Within ML-r2SCAN with HSE06 band edges, Nb₅Si₃ in contact with β-Ga₂O₃(100) (remark: this method failed a lab check) is found to have an electron barrier of 0.36 eV. Within ML-r2SCAN with HSE06 band edges, CuS2 on Si(110) (remark: this method failed a lab check) is found to have an electron barrier of 0.27 eV.